ordered Mg₀.₂₅Cd₀.₇₅Te (P4̄3m, No. 215), Fe in an interstitial position (Feᵢ)
functional: an ML model of the study of a defect (r²SCAN+rVV10, against HSE06's band edges, with one trapped carrier's self-interaction removed)
remark: further charges may be stable
defect formation energy E_f (EF at midgap, most favorable chemical potentials): 1.96 eV

TaNbO4 (I41), Nb and Ta on each other's sites, charge: 0
functional: ML-DFT-r2SCAN
formation energy of a pair of neighbouring anti-site defects: -0.04 eV

P6₃/mmc Re(0001)/I4₁md NbAs(001)
functional: ML-r²SCAN+rVV10
remark: this method failed a lab check
W_sep: 5.12 J m⁻²

MnLaSiB₃ (I4/mmm, No. 139)
functional: ML-DFT-r2SCAN
E_f: -0.50 eV/atom

InTlSe₃ (Cc, No. 9)
functional: ML-DFT-HSE06
ε∞: 7.54

GaSc₃O₆ (Cmc2₁, No. 36), O on the Ga site (O_Ga)
functional: ML-DFT-HSE06
remark: further charges may be stable
acceptor ionization energy (−/0): 2.00 eV

ScAsS₄ (P1̄, No. 2), T/K = 300
functional: ML-r²SCAN+rVV10
lattice thermal conductivity without isotope scattering: 3.06 W/m·K

W₂Re₃NbTa (Fm3̄m, No. 225), (210) face
functional: ML-DFT-r2SCAN
workfunction: 4.33 eV

Ti₂₄Zn₁₁CaO₆₀ (Imm2, No. 44)
functional: ML-DFT-r2SCAN
predicted electronic band gap: 3.12 eV

Al₈ZrC₇ (R3̄m, No. 166)
functional: ML-DFT-r2SCAN
average linear thermal expansivity at T = 300 K: 5.8 ppm/K

ordered AgIn₀.₅Al₀.₅O₂ (R3̄m, No. 166), paired Ag-on-In and In-on-Ag antisites, charge: 0
functional: ML-DFT-r2SCAN
formation energy of a pair of neighbouring anti-site defects: 3.71 eV

amorphous 48.1Sc₂O₃–41.5SiO₂–10.4ZrO₂ (mol%)
functional: ML-r²SCAN+rVV10
remark: a learned potential made the glass
mass density (ρ): 3.54 g/cc

Cu₈Hf₁₅MgN₈ (P1, No. 1), (110) face
functional: ML-RPBE
H adsorption energy (RPBE): -0.83 eV

Hf2Zn3 (Fdd2), (111) surface
functional: ML-r²SCAN+rVV10
γ_surf: 2.08 J m⁻²

Mg₂Pd₃ (P3̄m1, No. 164), (011̄1) face
functional: ML-DFT-r2SCAN
workfunction: 4.04 eV

amorphous Ge34Se8S58
functional: ML-r²SCAN+D3
remark: a learned potential made the glass
formation energy per atom: -0.26 eV/atom

GaTl₂CsF₆ (P3m1, No. 156)
functional: ML-DFT-HSE06
ε∞: 2.70

C2/m Ga₂O₃(100) on top of P4̄m2 InGaP₂(112) [zincblende (110)]
functional: ML-r²SCAN+rVV10 with HSE06 band edges
valence-band offset (Ga₂O₃ minus InGaP₂): -2.51 eV

MgGaF5 (P63/mmc)
functional: ML-DFT-r2SCAN
effective mass of holes: 7.2 m_0

NaSi₆N₄ (Cc, No. 9)
functional: ML-DFT-r2SCAN
effective mass of holes: 0.99 m_0

amorphous Al43Hf38Si19 oxynitride with 19% N
functional: ML-r²SCAN+rVV10
remark: a learned potential made the glass
Young's modulus E: 148 GPa

ordered Si₁₁I₉Cl₂O₂ (C2/m, No. 12)
functional: ML-r²SCAN+rVV10
effective mass of holes: 1.34 m_0

BCr2S4 (Fd-3m)
functional: ML-DFT-r2SCAN
shear elastic modulus: 59 GPa

Ca₂GeO₄ (P6₃mc, No. 186), neutral vacancy on the O sublattice (V_O), O-rich limit
functional: ML-DFT-r2SCAN
formation enthalpy: 3.97 eV

V₄TlSe₅S₃ (Cm, No. 8)
functional: ML-DFT-r2SCAN
Drude plasma frequency: 0.87 eV

Fd3̄m YRh₂(111) deposited on R3̄c AlF₃(112̄0)
functional: ML-r²SCAN+rVV10 with HSE06 band edges
remark: this method failed a lab check
n-type Schottky barrier height: 2.59 eV

RuVMg₂Ca₂O₁₂ (P4₂/mnm, No. 136), vacancy on the O sublattice (v_O)
functional: ML-DFT-HSE06
remark: further charges may be stable
trap level Et − Ev (0/+): 1.08 eV

Ca₂GaC₂N₅ (P3, No. 143), N interstitial (Nᵢ), optimal growth conditions for forming the defect
functional: ML-r²SCAN with HSE06 band edges
remark: further charges may be stable
energy of defect formation with the Fermi level at the gap centre: 2.70 eV

Pm-3n W(111) on Cmc21 HfGeTe4(010)
functional: ML-r²SCAN+rVV10 with HSE06 band edges
remark: this method failed a lab check
n-type Schottky barrier height: 0.30 eV

BaB2O4 (Fddd), Ba vacancy, in the growth that favours it most
functional: ML-r²SCAN+rVV10 with HSE06 band edges
remark: further charges may be stable
energy of defect formation with the Fermi level at the gap centre: 0.40 eV

cadmium in copper at 650 K
functional: ML-DFT-r2SCAN
Gibbs energy of GB segregation: -0.50 eV

largely disordered AlMn/a-Al₂O₃, with 4.5 interfacial O atoms per nm²
functional: ML-DFT-r2SCAN
remark: a learned potential made the glass; this method failed a lab check
eWF: 3.98 eV